crystal, functional, remark, predicted Tauc-plot optical bandgap [eV]
amorphous Si70Al19B11 oxynitride with 59% N, ML-r²SCAN with HSE06's shift, a learned potential made the glass; this method failed a lab check, 4.97
melt-quenched amorphous 53.4SiO₂·33TiO₂·13.6Y₂O₃, ML-r²SCAN with HSE06's shift, a learned potential made the glass; this method failed a lab check, 4.53
melt-quenched amorphous 24.2La₂O₃·37.3TiO₂·33.5ZrO₂·5SrO, ML-r²SCAN with HSE06's shift, a learned potential made the glass; this method failed a lab check, 4.63
melt-quenched amorphous 92.6HfO₂·5.3Ta₂O₅·2.1SiO₂, ML-r²SCAN with HSE06's shift, a learned potential made the glass; this method failed a lab check, 5.15